Crystal	Symmetry	Functional	Remark	Result
(110)-oriented cubic MnFeSb surface	F-43m	ML-RPBE	-	CO adsorption energy (RPBE) -1.52 eV
Si₁₋ₓGeₓ (x = 0.21875)/Si₁₋ₓGeₓ (x = 0.1875) (substrate: Si₀.₅Ge₀.₅(001))	-	ML-HSE06 with spin–orbit coupling	this method failed a lab check	conduction-band edge of Si₀.₈₁₂₅Ge₀.₁₈₇₅ above that of Si₀.₇₈₁₂₅Ge₀.₂₁₈₇₅ -0.03 eV